compound & space group & theory & highest phonon frequency [cm-1] \\
\hline
AlC2Hf4N & P6_3/mmc & ML-r2SCAN & 677 \\
In2S4Zn & Fd-3m & ML-r2SCAN & 356 \\
Ga2HgTe4 & I-4 & ML-r2SCAN+rVV10 & 222 \\
ScNi2HF2 & P-42m & ML-r2SCAN & 1474 \\
CsAlTe3 & P21/c & ML-r2SCAN & 346 \\
Cd2Ga3MgS3Sb3 & Pna2_1 & ML-r2SCAN & 359 \\
K3Sr5Ac3TeS10 & P21 & ML-r2SCAN+rVV10 & 286 \\
cubic F3MgNa & - & ML-r2SCAN & 636 \\
Nd28C2O41 & P-1 & ML-r2SCAN & 980 \\
CuScO(PO4) & Pnma & ML-r2SCAN+U & 1197 \\
half-Heusler IrNbSn & - & ML-r2SCAN & 251 \\
Mn(SeH)I & Pnma & ML-r2SCAN+U+rVV10 & 2184 \\
FeNi3Se4 & P-43m & ML-r2SCAN & 280 \\
O6P2Pd & Pmna & ML-r2SCAN & 1280 \\
Ag5BrCo2S4 & I4mm & ML-r2SCAN & 360 \\
C2CdN2O2 & P-3m1 & ML-r2SCAN+rVV10 & 2277 \\
AgCa2Cr2F12K & P-31c & ML-r2SCAN+U & 612 \\
O2Ra & I4/mmm & ML-r2SCAN & 889 \\
CaO2 & I4/mmm & ML-r2SCAN & 936 \\
BiMo2O8Tl & P4/nnc & ML-r2SCAN & 944 \\
C2Mg & C2/m & ML-r2SCAN & 2062 \\
Ba5Nb4O15 & P-3c1 & ML-r2SCAN & 849 \\
AsClO & P2_1/c & ML-r2SCAN & 797 \\
Cr2O3 & P-3m1 & ML-r2SCAN & 726 \\